Surrogate-model predictions for materials that may not exist

Calculations on Ba$_2$IAg$_3$Sn$_4$ (P-4m2) with ML-r2SCAN meta-GGA yield a hyperbolic spectral bandwidth Δ(ħω) of 0.000 eV.
With ML-r2SCAN+rVV10, we obtain for Ca$_3$Ni$_3$Zn (Cmcm) an absorption cross section per unit volume of a small sphere in water from 700 to 1350 nm of 6.49 μm²/μm³.
With ML-r2SCAN meta-GGA, we obtain for BeCrB$_4$ (Immm) an imaginary part of the interband dielectric function at 5 eV of 9.2.
With ML-HSE06 hybrid DFT, we obtain for RbThTe$_2$Cl (P2$_1$/m) an estimated minimum direct band gap with spin-orbit coupling of 2.41 eV.
With ML-r2SCAN meta-GGA, we obtain for CaMg$_3$Ag$_2$ (P6/mmm) a ρ$_{calc}$ of 3.98 g cm⁻³.
With ML-r2SCAN meta-GGA, we obtain for HgCrClO$_6$ (R-3m) an effective mass of holes in the a–b plane of 4.3 m₀.
With ML-r2SCAN+rVV10, we obtain for a C$_4$H$_6$ZnN$_8$(110) slab (I4$_1$/a) (from the bulk band edges) an electron affinity χ of 1.76 eV.
With ML-r2SCAN+rVV10, we obtain for SbTe (Fm-3m) (for T = 300 K) a heat-capacity-weighted phonon–phonon linewidth in per cent of frequency of 4.70.